Q: What does ML-r²SCAN give for CaAl on top of a-HfO2, with 4.5 interfacial O atoms per nm² (remark: a learned potential made the glass; this method failed a lab check)?
A: The effective work function is 3.34 eV.

Q: What does ML-r²SCAN give for crystalline Hf3VC4 on top of a-ZrO2, with 7 interfacial O atoms per nm² (remark: a learned potential made the glass; this method failed a lab check)?
A: The effective work function is 3.62 eV.